Surrogate-model predictions

tetragonal FePt(100) on top of tetragonal ZnCN2(110) by surrogate r²SCAN+rVV10 (remark: this method failed a lab check: work of separation) → interface separation energy 1.2 J m⁻²
trigonal Mg4Ta2O9(0001) on top of rhombohedral Sr3P2O8(0001) by surrogate r²SCAN+rVV10 → interface separation energy 1.66 J m⁻²
orthorhombic NiGe(101) on top of rhombohedral KLuS2(10-14) by surrogate r²SCAN+rVV10 (remark: this method failed a lab check: work of separation) → interface separation energy 1.01 J m⁻²
monoclinic TaSb2(001) on top of orthorhombic Cu3Sn(100) by surrogate r²SCAN+rVV10 → interface separation energy 2.35 J m⁻²
rhombohedral MgTiO3(0001) on top of ε-GaSe(0001) by surrogate r²SCAN+rVV10 → interface separation energy 0.36 J m⁻²
cubic HoTl(110) on top of zircon-type NbBO4(110) by surrogate r²SCAN+rVV10 (remark: this method failed a lab check: work of separation) → interface separation energy 1.8 J m⁻²
cubic ScPd3(110) on top of tetragonal PbTiO3(100) by surrogate r²SCAN+rVV10 (remark: this method failed a lab check: work of separation) → interface separation energy 2.08 J m⁻²
orthorhombic TiGe2(111) on top of hexagonal MgB2(10-10) by surrogate r²SCAN+rVV10 → interface separation energy 2.33 J m⁻²
bcc V(100) on top of cubic InSb(110) by surrogate r²SCAN+rVV10 (remark: this method failed a lab check: work of separation) → interface separation energy 2.28 J m⁻²
La(001) on Hf-ended HfB2(0001) (aluminium diboride structure) by surrogate r²SCAN+rVV10 (remark: this method has passed no lab check, and failed one on pairs that react) → work of interfacial separation per unit area 2.6 J m⁻²
Imma BaAg2(112) on Fm-3m Cu(110) by surrogate r²SCAN+rVV10 → interface separation energy 2.09 J m⁻²
monoclinic TiO(001) on top of hexagonal Pt2Si3(0001) by surrogate r²SCAN+rVV10 → interface separation energy 2.39 J m⁻²
fcc Au(100) on top of C15 ScNi2(110) by surrogate r²SCAN+rVV10 → interface separation energy 3.44 J m⁻²
hexagonal BaAg5(0001) on top of hexagonal TiB2(0001) by surrogate r²SCAN+rVV10 → interface separation energy 3.32 J m⁻²
cubic K2Se(111) on top of rhombohedral ZnPtF6(01-12) by surrogate r²SCAN+rVV10 → interface separation energy 0.8 J m⁻²
cubic MgAl2O4(110) on top of cubic NaBr(110) by surrogate r²SCAN+rVV10 → interface separation energy 0.74 J m⁻²